# Estimates from a network trained on simulations for real and hypothetical materials

[ML-r2SCAN+rVV10] Cu₃TaTe₄ (110)/Se (10-10) stack (remark: this method failed a lab check): W_sep = 0.41 J/m2
[ML-r2SCAN+rVV10] P6422 TaSi2(0001) on R-3c CaCO3(10-11) (remark: this method failed a lab check): W_sep = 0.81 J/m2
[ML-r2SCAN+rVV10] Cmcm NiB(010) on R-3m Bi(0001) (remark: this method failed a lab check): W_sep = 0.97 J/m2
[ML-r2SCAN+rVV10] BaMgF₄ (010)/Sr₂TiO₄ (001) stack (remark: this method failed a lab check): W_sep = 0.73 J/m2
[ML-r2SCAN+rVV10] AgAlSe₂ (110)/W₂C (111) stack (remark: this method failed a lab check): W_sep = 2.33 J/m2
[ML-r2SCAN+rVV10] AgScSe₂ (10-10)/SnO₂ (110) stack (remark: this method failed a lab check): W_sep = 1.20 J/m2
[ML-r2SCAN+rVV10] Fm-3m VN(100) on I-42d CuAlTe2(001) (remark: this method failed a lab check): W_sep = 0.55 J/m2
[ML-r2SCAN+rVV10] P43212 ZnP2(001) on Fm-3m YN(100), fit 2 (remark: this method failed a lab check): W_sep = 0.92 J/m2
[ML-r2SCAN+rVV10] Co₃O₄ (100)/ZrSe₃ (001) stack (remark: this method failed a lab check): W_sep = 0.71 J/m2
[ML-r2SCAN+rVV10] Fm-3m Li2S(111) on R-3m Ca2PI(0001) (remark: this method failed a lab check): W_sep = 0.16 J/m2
[ML-r2SCAN+rVV10] TeO₂ (100)/BaSe₃ (100) stack (remark: this method failed a lab check): W_sep = 0.39 J/m2
[ML-r2SCAN+rVV10] SrBi₂O₄ (100)/AlN (0001)A stack, fit 2 (remark: this method failed a lab check): W_sep = 1.59 J/m2
[ML-r2SCAN+rVV10] C2/m As2Te3(201) on P2/c ScTaO4(110) (remark: this method failed a lab check): W_sep = 0.33 J/m2
[ML-r2SCAN+rVV10] Mo (110)/HgCdTe₂ (001) [zincblende (100)] stack (remark: this method failed a lab check): W_sep = 1.98 J/m2
[ML-r2SCAN+rVV10] P63/mmc YCuO2(11-22) on F-43m ZnS(110) (remark: this method failed a lab check): W_sep = 1.10 J/m2
[ML-r2SCAN+rVV10] Li (100)/KMgF₃ (100) stack (remark: this method failed a lab check): W_sep = 0.55 J/m2
[ML-r2SCAN+rVV10] YCu₅ (11-21)/LuRh₂ (110) stack (remark: this method failed a lab check): W_sep = 3.66 J/m2
[ML-r2SCAN+rVV10] P42/mnm RuO2(101) on Pn-3m Ag2O(110) (remark: this method failed a lab check): W_sep = 1.27 J/m2
[ML-r2SCAN+rVV10] Au (111)/SbI₃ (10-11) stack (remark: this method failed a lab check): W_sep = 0.57 J/m2
[ML-r2SCAN+rVV10] Fm-3m CoO(100) on P42/mnm SnO2(110) (remark: this method failed a lab check): W_sep = 1.32 J/m2
[ML-r2SCAN+rVV10] Li₃Sb (100)/hexagonal BN (0001) stack (remark: this method failed a lab check): W_sep = 0.33 J/m2
[ML-r2SCAN+rVV10] V₃B₂ (100)/SrGa₄O₇ (100) stack (remark: this method failed a lab check): W_sep = 3.55 J/m2
[ML-r2SCAN+rVV10] Na (100)/ThNiSn (110) stack (remark: this method failed a lab check): W_sep = 0.94 J/m2
[ML-r2SCAN+rVV10] Pm-3n V3Sn(110) on Pm-3m CsPbF3(110) (remark: this method failed a lab check): W_sep = 1.91 J/m2